Machine-learning estimates for possibly hypothetical materials

crystal, symmetry, method, remark, maximum zone-center phonon frequency (no LO-TO splitting) [cm⁻¹]
CsTi2F7, P2/m, ML-r²SCAN+U, without LO-TO splitting, 607
Sr2(PO4)I, P21/c, ML-r2SCAN, without LO-TO splitting, 1127
Ti2InSi2S, R-3m, ML-r2SCAN, without LO-TO splitting, 420
LiSi2N3, Cc, ML-r2SCAN, without LO-TO splitting, 1033
BaMg2Ga2N4, Cm, ML-r²SCANh, without LO-TO splitting, 699
In7GaO12, C2/c, ML-r2SCAN, without LO-TO splitting, 647
Bi2SF4, Cm, ML-r²SCANh, without LO-TO splitting, 431
Cs2Ni4Se3S3, C2/m, ML-r2SCAN, without LO-TO splitting, 388
ZnTiGeO5, Cc, ML-r2SCAN, without LO-TO splitting, 841
Cd2SiAg4GeTe8, I-42m, ML-r²SCANh, without LO-TO splitting, 335
MnCo2Ga3, P-3m1, ML-r2SCAN, without LO-TO splitting, 262
RbLi3La3TmO8, P-1, ML-r²SCAN+rVV10, without LO-TO splitting, 637